These calculated values have been blurred a little, so none is exact.

For the binding energy (positive if they attract) (between neutral defects) for N on O's site next to a vacancy of O in hexagonal La2O3 (P-3m1) (remark: a level of N_O–v_O may be missing), the approximate HSE value is 1.83 eV.
We consider the orthorhombic Ag$_{2}$O$_{3}$(010)/SiC(110) (F$\bar{4}$3m) interface, for which the approximate r2SCAN+rVV10 with HSE06 band edges valence offset (film less substrate) is 0.09 eV.
Approximate HSE binding energy (positive if they attract) (Fermi level at the conduction band's bottom) for the complex formed by a beryllium-on-gallium substitution and a sulfur-on-arsenic substitution in CuAu-type In$_{0.5}$Ga$_{0.5}$As (alloy in an ordered configuration): about 0.3 eV.
Note on InGaP$_{2}$(110) covered by PdSi (remark: this method failed a lab check: a barrier's change between two contacts on one III–V crystal; this method failed a lab check: a barrier's change between two nitrides or other such compounds on Si or Ge): hole barrier with approximate r2SCAN with HSE06 band edges is 1.1 eV.
As for Mo$_{x}$W$_{1-x}$Se$_{2}$ (x = 0.5)/MoTe$_{2}$ bilayer (remark: this method failed a lab check: barrier for holes), the hole barrier from the lower sheet into the upper with approximate r2SCAN+rVV10 with HSE06 band edges comes out at about 0.9 eV.
At the approximate HSE level, the segregation energy (from the interior of Si) for substitutional P on Ge or Si sites at the Ge/Si(110) interface (1.59 x 10^14 cm^-2) is 0.01 eV.
Question: For the junction between In$_{0.375}$Al$_{0.25}$Ga$_{0.375}$As and In$_{0.75}$Ga$_{0.25}$As$_{0.25}$P$_{0.75}$, (110) orientation, at the in-plane lattice constant of InP, what is the hole barrier from the first layer into the second in approximate HSE06+SOC? Answer: about 0.24 eV.
System: the complex formed by a sulfur-on-oxygen substitution and a copper interstitial defect in monoclinic hafnium dioxide (P2$_{1}$/c) (remark: a level of S_O–Cu_i may be missing); functional: approximate HSE; binding energy (positive if they attract) (between neutral defects): 0.46 eV.
